According to ML-r2SCAN, Br4 O4 Sc1 Y3 (Amm2, No. 38) has a r2SCAN high-frequency relative permittivity of 4.0.

According to ML-r2SCAN, Pr3Be3Si4P3Se9S2 (P21/c) has a r2SCAN high-frequency relative permittivity of 7.2.

According to ML-r2SCAN, Ge1 Mg1 Se3 (Pm, No. 6) has a r2SCAN high-frequency relative permittivity of 6.0.

According to ML-HSE06, F6 Fr2 Na1 Y1 (Fm-3m, No. 225) has a clamped-ion dielectric permittivity ε(∞) of 2.3.

According to ML-r2SCAN, Cd2 F24 In6 Mg1 (P-1, No. 2) has a clamped-ion dielectric permittivity ε(∞) of 2.3.

According to ML-r2SCAN+U and HSE06, Mn1 Ni1 O6 Y2 (Cmmm, No. 65) has a clamped-ion dielectric permittivity ε(∞) of 5.4.

At the ML-r2SCAN level, Cl18 Cs6 In1 Pb5 (P-1, No. 2) shows a r2SCAN high-frequency relative permittivity of 3.5.

According to ML-r2SCAN, B1 Ba1 O4 Sb1 (Pnma, No. 62) has a clamped-ion dielectric permittivity ε(∞) of 3.5.

At the ML-HSE06 level, As3 Co1 F18 In1 Zn1 (P-3m1, No. 164) shows a clamped-ion dielectric permittivity ε(∞) of 2.2.

According to ML-r2SCAN, Ge1 Li2 S4 Zn1 (P6_3mc, No. 186) has a clamped-ion dielectric permittivity ε(∞) of 4.6.

According to ML-r2SCAN and r2SCAN+rVV10, Sc2O2S (Ibam) has a clamped-ion dielectric permittivity ε(∞) of 6.0.

At the ML-r2SCAN level, ZrZn7PbSe2O16 (Cc) shows a r2SCAN high-frequency relative permittivity of 4.5.

At the ML-r2SCAN+U and HSE06 level, Gd2W3O12 (Ia-3d) shows a clamped-ion dielectric permittivity ε(∞) of 2.8.

According to ML-r2SCAN, Cs1 Rb3 Se2 (Pmc2_1, No. 26) has a r2SCAN high-frequency relative permittivity of 3.5.

According to ML-r2SCAN, Cl5 Cs1 Rb4 (I4/m, No. 87) has a r2SCAN high-frequency relative permittivity of 2.3.

According to ML-HSE06, Cl5 Cs2 F1 Pb2 (Amm2, No. 38) has a clamped-ion dielectric permittivity ε(∞) of 3.4.